Estimates for ideal, clean interfaces

{"formula": "cubic HfRu(110) grown on cubic SrF2(110)", "xc": "surrogate r2SCAN+rVV10", "remark": "this method failed a lab check: work of separation", "work of separation [J/m²]": 0.9}
{"formula": "hexagonal Na3As(10-10) grown on cubic C(110)", "xc": "surrogate r2SCAN+rVV10", "work of separation [J/m²]": 0.9}